Ag₂GaBS₄ (space group I4̄), iridium dopant on a gallium site, Δμ at the growth limit of lowest defect ΔH_f by ML-r²SCAN with HSE06 band edges (remark: further charges may be stable) → defect formation energy with E_F halfway between the VBM and CBM 1.85 eV
C₁₅H₁₄O₅ (space group P2₁) by ML-r2SCAN (remark: without LO-TO splitting) → top zone-centre optical mode 3246 cm-1
CaAuGa2 (space group Cmcm) by ML-r2SCAN → bulk modulus B_0 73 GPa
Zr₂CoIrSb₂ (102) surface (space group I4̄2d), from the bulk band edges by ML-r2SCAN → ionization potential (IP) 4.41 eV
Sc2PdPtSb2 (space group Pm), Sc vacancy by ML-HSE06 (remark: further charges may be stable) → trap level E_t − E_v (+/0) 0.01 eV
Cu₂MgF₆ (space group C2/m) by ML-HSE06 → ε_inf 2.26
glassy Al₂O₃-SiO₂-Y₂O₃ (molar ratio 69.6:26.1:4.3) by ML-r2SCAN (remark: a learned potential made the glass) → static dielectric constant 8.3
TiV₂O₇ (space group C2/c), 300 K by ML-r²SCAN+U → lattice contribution to thermal conductivity in the isotopically pure limit 4.1 W/m-K
W₄Si₂C (101) surface (space group Pbam) by ML-r2SCAN → workfunction 4.55 eV
NbNi₂ (space group Fd3̄m) by ML-PBEsol with spin–orbit coupling → room-temperature resistivity 50 μΩ-cm
MgCu₂ contact to silicon(100) by ML-r²SCAN with HSE06 band edges (remark: this method failed a lab check) → Schottky barrier height for electrons 0.38 eV
ScHf2Ni9 (space group R-3m) by ML-r2SCAN → bare plasma frequency ω_pl 2.73 eV
Nb₄Bi₃ (space group I4̄3d) by ML-r2SCAN → bare plasma frequency ω_pl 2.39 eV
Lu₃Sn/amorphous zirconia by ML-r2SCAN (remark: a learned potential made the glass; this method failed a lab check) → effective work function (EWF) 3.56 eV
glassy B₆₁Ta₂₆W₁₃ by ML-r2SCAN (remark: a learned potential made the glass) → mass density 12.20 g cm⁻³
titanium dioxide (100) (P4₂/mnm)/monoclinic magnesium tungstate (010) by ML-r²SCAN+rVV10 (remark: this method failed a lab check) → work of separation 0.57 J/m²